Machine-learning estimates for possibly hypothetical materials (not calculations)

Calculations on the C2/c CaAl4O7(100)/F-43m ZnS(110) interface with ML-r²SCAN+rVV10 with HSE06 band edges yield a barrier height for holes going from the film to the substrate of -1.48 eV. Calculations on the (110) surface of RaLu2SnSe5 [Cm] with ML-r²SCAN+rVV10 yield a VBM depth below vacuum of 4.84 eV. With ML-r²SCAN, we obtain for CaBi2 on a Si(111) substrate an energy per unit interface area of 0.26 J m-2. With ML-r²SCAN, we obtain for a dilute Pr solute in Sn [Fd-3m] a solution energy referenced to the solute's elemental chemical potential of -0.22 eV. Calculations on monoclinic Dy2ZnTiO6 (dysprosium zinc titanium oxide) [P2_1/c] (at T = 300 K) with ML-r²SCAN yield a κ_lat without phonon-isotope scattering of 3.8 W/m-K. Calculations on the (01-15) surface plane of rhombohedral SrAl2Te2S2 [R3] with ML-r²SCAN+rVV10 yield a VBM depth below vacuum of 5.64 eV. Calculations on the (001) surface plane of tetragonal ZrVN (zirconium vanadium nitride) [P4/nmm] with ML-r²SCAN yield a vacuum work function of 2.73 eV. With ML-r²SCAN, we obtain for orthorhombic Y2Rh2Ir3B4 (yttrium rhodium iridium boride) [Fmmm] a K0 of 223 GPa. With ML-r²SCAN, we obtain for the (111) surface plane of orthorhombic CaAgCd intermetallic [Pnma] a H2O adsorption energy (r2SCAN) of -0.86 eV. With ML-r²SCAN, we obtain for Y5InAl5 [P-6m2] a room-temperature resistivity of 80 micro-ohm cm. Calculations on rhombohedral Sm3O3(PO4) [R3m] with ML-HSE06 (remark: 4f levels left out) yield a predicted bandgap of 5.86 eV. Calculations on Ag with Mg in solid solution (850 K) with ML-r²SCAN yield a free energy of grain boundary segregation of -0.13 eV. Calculations on orthorhombic Sr4Sb2S [Cmce] with ML-r²SCAN+rVV10 yield a modulus of rigidity (G) of 20.1 GPa. Calculations on the TaN(100)/1L-PtS2 contact with ML-r²SCAN+rVV10 yield an ideal work of separation (unrelaxed) of 2.85 J m-2. Calculations on tetragonal MgAg4Zn2Ga intermetallic [I-4m2] with ML-r²SCAN yield a ħω_p of 7.92 eV. With ML-r²SCAN, we obtain for orthorhombic Ca2La3B5Ir20 [Amm2] (remark: without LO-TO splitting) a highest-frequency Γ mode without LO–TO splitting of 597 cm^-1. With ML-r²SCAN, we obtain for a neutral vacant strontium site in trigonal SrNb2O6 (strontium niobium oxide) [P-31m] (Sr-rich conditions) a defect formation enthalpy ΔHf of 11.91 eV. Calculations on monoclinic SrAu2MnO4 (strontium gold manganese oxide) [C2/c] with ML-HSE06 yield a predicted bandgap of 1.82 eV. With ML-r²SCAN, we obtain for a-Si-Mg-O-N (cation ratio Si:Mg = 86:14, N/(N+O) = 0.33) (remark: a learned potential made the glass) a predicted bandgap energy with band tails included of 3.59 eV. With ML-r²SCAN, we obtain for a-Si-Y-Li-O-N (cation ratio Si:Y:Li = 54:29:17, N/(N+O) = 0.45) (remark: a learned potential made the glass) an εs of 11.4. With ML-r²SCAN, we obtain for monoclinic Pb3Zn2O8 (lead zinc oxide) [C2/m] a formation energy per atom of -1.12 eV/atom. Calculations on a neutral La vacancy in La2H4S [R-3m] (La-rich) with ML-r²SCAN+rVV10 yield a defect formation enthalpy ΔHf of 7.01 eV. Calculations on F-43m CuCl(110) on C2/c Ba2ZnO3(001) with ML-r²SCAN+rVV10 with HSE06 band edges yield a barrier height for holes going from the film to the substrate of 1.42 eV. With ML-r²SCAN, we obtain for Mo2Zn4AlGe3 [P-4m2] a modulus of rigidity (G) of 67 GPa.